Surrogate-model predictions

ML-r²SCAN+rVV10 run on lanthanum tantalate (100) deposited on hexagonal silicon nitride (101̄0) finished: work of separation per unit area = 2.47 J m-2